Estimated by a model fitted to DFT

{"formula": "α-quartz SiO2", "case": "complex of substitutional Al on the Si sublattice and a vacant Si site", "xc": "estimated HSE06", "binding energy of the -1 complex [eV]": 0.98}
{"formula": "CaF2", "sg": "Fm-3m", "case": "gallium at a calcium site paired with strontium substituting for calcium", "xc": "surrogate HSE06", "complex binding energy for total charge +2 [eV]": 0.09}
{"formula": "2H-WSe2", "sg": "P63/mmc", "case": "nearest-neighbor pair of an extra, interstitial O atom and a K atom occupying a W site", "xc": "surrogate HSE06", "binding energy (positive if they attract) (K_W(0) + O_i(0) → K_W–O_i(0)) [eV]": 1.03}
{"formula": "cubic In2O3", "case": "Be_In-Zn_In complex", "xc": "surrogate HSE06", "binding energy (positive if they attract) (Be_In(+1) + Zn_In(-1) → Be_In–Zn_In(0)) [eV]": 1.05}